Machine-learned estimates follow: all values approximate what the named method would give, and none is a calculation or measurement. Some random noise has been added.

Modelling a Hf–Zr defect pair (Hf_i–Zr_i) in 4H-SiC with ML-estimated HSE06, one finds that the binding energy (positive if they attract) (between neutral defects) is 2.63 eV.
ML-estimated r2SCAN | one Mo atom in an interstitial position at the interface that Ge(100) forms with Au2Ga (remark: an idealized interface) | dopant segregation energy (positive if the dopant prefers the semiconductor interior to every interface site) | -2.3 eV
Result for the Cu(001)/MgB2(10-11) boundary decorated with C at 1/4 monolayer coverage (remark: this method has passed no lab check, and failed one on pairs that react), ML-estimated r²SCAN+rVV10 level, relaxed work of separation: 2.2 J m-2.
For the incremental binding energy (separate cluster and interstitial minus the combined complex, all neutral) for interstitial W bound to a monovacancy with three Te substituted in its first shell in Ge, the ML-estimated HSE06 value is 1.61 eV.
The ML-estimated r2SCAN data give the dopant segregation energy for Mg on the Si sublattice at an interface site in the Ir2Si/Si(110) stack (remark: an idealized interface) as -2.82 eV.
The ML-estimated HSE06 prediction for the E$_{bind}$ (> 0 is attractive) for neutral defects of a Re$_\text{Cu}$-Ta$_\text{i}$ pair in cuprite Cu$_2$O is about 1.9 eV.
If you need the E_b for neutral pair from neutral constituents (positive means attraction) for silicon-site scandium complexed with a hydrogen interstitial in zinc-blende Si₀.₅Ge₀.₅ (ordered alloy phase), ML-estimated HSE06 gives 1.43 eV.
When Ta on Si's site next to interstitial B in zinc-blende SiGe (F-43m, an ordered alloy) is treated with ML-estimated HSE06, the pairing energy (> 0 is attractive) for neutral pair from neutral constituents is 1.9 eV.
ML-estimated r2SCAN puts the segregation energy (best interface site versus semiconductor bulk, negative values favour pile-up) for a single Te atom replacing Si at the buried interface of TaB2 (AlB2 type)-covered Si(111) (remark: an idealized interface) at -1.7 eV.
Within ML-estimated r2SCAN, the interface segregation energy (referenced to the dopant inside the semiconductor, negative if the best interface site attracts it) for Be occupying one Si site at the junction of PtTe2 and Si(110) (remark: an idealized interface) comes to -2.0 eV.
As for the In_Si substitutional defect at the interface of TaNi2Ga on Si(110) (remark: an idealized interface), the best-site segregation energy with ML-estimated r2SCAN comes out at -1.4 eV.
We report the ML-estimated HSE06 Eb (energy cost of separating the pair) for neutral pair from neutral constituents for the Li_Al-Cl_O associate in corundum (aluminum oxide) as 7.1 eV.
